Machine-learning estimates, not calculations

Formula  Space group  System  Theory  Association energy (positive if bound) for (V_O–Co_i)⁺⁴ from V_O⁺² + Co_i⁺² [eV]
monoclinic hafnium oxide  P21/c  nearest-neighbor V_O–Co_i pair  surrogate DFT-HSE06  -0.61